Mo3Rh [Pm-3n] by ML-r2SCAN → room-temperature resistivity 68 uOhm cm
Ce₂YbSi₂ [P-3m1] by ML-PBEsol + SOC → room-temperature resistivity 78 uOhm cm
Cd₂Dy [P6/mmm] by ML-r2SCAN → room-temperature resistivity 27.0 uOhm cm
ZrFeCoSi2 [I-4m2] by ML-r2SCAN → room-temperature resistivity 13.4 uOhm cm
SnAgK [I4/mmm] by ML-r2SCAN → room-temperature resistivity 42.3 uOhm cm
InV₆Si [Imm2] by ML-r2SCAN → room-temperature resistivity 160 uOhm cm
Au₆AgY₂ [C2/m] by ML-r2SCAN → room-temperature resistivity 18.0 uOhm cm
Zn₁₅Sb₃Mo₄PPd₅ [Cmce] by ML-PBEsol → room-temperature resistivity 58 uOhm cm
Co₃Zr₅HfSr₃ [P1] by ML-r2SCAN → room-temperature resistivity 98 uOhm cm
ScTi4MoN6 [P4/mmm] by ML-PBEsol → room-temperature resistivity 31.9 uOhm cm
Rh2AlIn [P2/m] by ML-r2SCAN → room-temperature resistivity 6.5 uOhm cm
SnLa₂N [Cccm] by ML-r2SCAN → room-temperature resistivity 84 uOhm cm
ZrIr2 [I4/mmm] by ML-r2SCAN → room-temperature resistivity 11.5 uOhm cm
Al₂GaPr₂Ge [Pmm2] by ML-r2SCAN → room-temperature resistivity 35.9 uOhm cm
Ni₂Sc [Fd-3m] by ML-r2SCAN → room-temperature resistivity 22.9 uOhm cm
Y5MgAg6 [F222] by ML-r2SCAN → room-temperature resistivity 41.5 uOhm cm